Machine-learning estimates, not calculations

compound & space group & case & theory & migration barrier [eV] \\
\hline
HfO2 & Pca21 & O-site N with an adjacent O vacancy in charge state +3, polar orthorhombic & ML-predicted r2SCAN & 1.17 \\
4H-SiC & - & vacancy-assisted Cd on Si sites (with V_Si) with charge -4 & ML-r2SCAN & 3.44 \\